Machine-learning estimates, not calculations

Crystal & Symmetry & System & Theory & Remark & Result \\
\hline
4H-SiC & - & single P atom replacing C directly beside the Cl interstitial & ML-HSE06 & shallow levels aren't counted & ε(+2/0) above the valence band maximum 1.86 eV \\
ferroelectric orthorhombic HfO2 & - & Ni on Hf's site next to Zr on Hf's site & ML-estimated HSE06 & - & pair binding energy (Ni_Hf(-1) + Zr_Hf(0) → Ni_Hf–Zr_Hf(-1)) 0.04 eV \\
α-Al2O3 & R-3c & Fe_Al-Sr_Al pair & estimated HSE06 & shallow levels aren't counted & ε(0/-1) referenced to the valence band edge 1.75 eV \\
alpha-quartz SiO2 & P3221 & nearest-neighbor pair of a Li interstitial and Ge at a Si site & ML-estimated HSE06 & - & energy gain upon Ge_Si(0) + Li_i(-1) → Ge_Si–Li_i(-1) 2.65 eV \\